{"formula": "Ti3SnP2", "sg": "#107", "case": "neutral P vacancy defect, P-rich conditions", "xc": "ML-r2SCAN", "unrelaxed formation energy [eV]": 3.60}
{"formula": "Al4Mg3Ge2", "sg": "#189", "xc": "ML-r2SCAN", "interband ε2 (1.5 eV)": 34.5}
{"formula": "Cu4LaMg3", "sg": "#229", "xc": "ML-r2SCAN", "reflectance (dip in reflectance) [%]": 57.2}
{"formula": "AgNa4", "sg": "#88", "xc": "ML-r2SCAN", "elastic constant (C13) [GPa]": 7}
{"formula": "GeCoH4", "sg": "#121", "xc": "ML-r²SCAN+U", "hole density of states mass [m_e]": 3.19}
{"formula": "HgRbPS4", "sg": "#82", "case": "absolute temperature 300 K", "xc": "ML-r2SCAN", "median speed (heat carriers) [km/s]": 1.40}
{"formula": "Ni8W", "sg": "#139", "xc": "ML-r2SCAN", "lowest plasmon [eV]": 12.2}
{"formula": "Au2Co3La3", "sg": "#63", "xc": "ML-r2SCAN", "bulk over shear modulus": 3.37}